Machine-learning estimates, not calculations

| Crystal | Functional | Remark | W_sep [J/m2] |
|---|---|---|---|
| K2MgH4(001) (I4/mmm) with a SrHfO3(001) (Pnma) overlayer | ML-predicted r²SCAN+rVV10 | - | 0.44 |
| In(001) (I4/mmm) with a Nb3Au(100) (Pm-3n) overlayer | ML-predicted r²SCAN+rVV10 | - | 2.7 |
| P-4m2 Ga2AsP(100) [zincblende (110)] on C2/m Sc2Si2O7(010) | ML-predicted r²SCAN+rVV10 | - | 0.5 |
| YbSi2(11-21) (P6/mmm) with a Ti3AlN(110) (Pm-3m) overlayer | ML-predicted r²SCAN+rVV10 | - | 3.85 |
| MgAg(110) (Pm-3m) with a HfTe3(001) (P2_1/m) overlayer | ML-predicted r²SCAN+rVV10 | - | 0.9 |
| ZrRu(100) (Pm-3m) with an YMg(100) (Pm-3m) overlayer | ML-predicted r²SCAN+rVV10 | - | 4.23 |
| BaAu2O4(100) (I4_1/a) with a Pt6Si5(001) (P2_1/m) overlayer | ML-predicted r²SCAN+rVV10 | this method failed a lab check: work of separation | 4.44 |
| SrF2(110) (Fm-3m) with an YH2(110) (Fm-3m) overlayer | ML-predicted r²SCAN+rVV10 | this method failed a lab check: work of separation | 0.85 |
| CsGeI3(11-20) (R3m) with a Mo2C(010) (Pbcn) overlayer | ML-predicted r²SCAN+rVV10 | this method failed a lab check: work of separation | 1.57 |
| YVO4(100) (I4_1/amd) with a LaOF(101) (P4/nmm) overlayer | ML-predicted r²SCAN+rVV10 | - | 0.98 |
| Ag2GeS3(100) (Cmc2_1) with a ZrTe2(0001) (P-3m1) overlayer | ML-predicted r²SCAN+rVV10 | this method failed a lab check: work of separation | 0.28 |
| ScAl3(100) (Pm-3m) with a MoO2(100) (P4_2/mnm) overlayer | ML-predicted r²SCAN+rVV10 | - | 2.49 |
| Sn(100)/BiOCl(001) stack | ML-predicted r²SCAN+rVV10 | this method failed a lab check: a work of adhesion's change between two substrates | 0.29 |
| BaSnO3(100) (Pm-3m) with a Li2S(110) (Fm-3m) overlayer | ML-predicted r²SCAN+rVV10 | - | 0.97 |
| GaSb(110) (F-43m) with a Ni3Si(111) (Pm-3m) overlayer | ML-predicted r²SCAN+rVV10 | this method failed a lab check: work of separation | 1.91 |
| C2 Ni5Ge3(110) on P63mc ZnO(0001)A | ML-predicted r²SCAN+rVV10 | this method failed a lab check: work of separation | 2.4 |
| Be(0001)/WO3(010) stack | ML-predicted r²SCAN+rVV10 | this method failed a lab check: a work of adhesion's change between two substrates | 1.58 |
| Pm-3m TiIr3(100) on Pm-3m BaSnO3(100) | ML-predicted r²SCAN+rVV10 | this method failed a lab check: work of separation | 2.74 |
| Co2FeSi(100) (Fm-3m) with a Li(100) (Im-3m) overlayer | ML-predicted r²SCAN+rVV10 | - | 2.48 |
| Sn(100) (I4_1/amd) with a TaS3(10-2) (P2_1/m) overlayer | ML-predicted r²SCAN+rVV10 | - | 0.36 |
| Pbcm PbO(100) on P-3m1 SrMg2N2(10-11) | ML-predicted r²SCAN+rVV10 | - | 0.45 |
| SrTiO3(100) (Pm-3m) with a CuAlO2(11-20) (R-3m) overlayer | ML-predicted r²SCAN+rVV10 | - | 1.61 |
| CdTe(100) (F-43m) with a ScB2(0001) (P6/mmm) overlayer | ML-predicted r²SCAN+rVV10 | this method failed a lab check: work of separation | 1.99 |
| ZrRu(110) (Pm-3m) with a Mo3Te4(10-11) (R-3) overlayer | ML-predicted r²SCAN+rVV10 | - | 2.18 |